tin(100) in contact with zirconia(210) (polar orthorhombic hafnia type)
functional: ML-r²SCAN+rVV10 with HSE06 band edges
n-SBH: 1.83 eV

gold(001) in contact with ilmenite-type magnesium titanate (0001)
functional: ML-r²SCAN+rVV10 with HSE06 band edges
n-SBH: 3.06 eV

cobalt aluminide (110) in contact with Sr-terminated orthorhombic perovskite-type strontium stannate (010)
functional: ML-r²SCAN+rVV10 with HSE06 band edges
n-SBH: 0.22 eV

cadmium(0001) in contact with silica(111) (α-cristobalite type)
functional: ML-r²SCAN+rVV10 with HSE06 band edges
n-SBH: 4.55 eV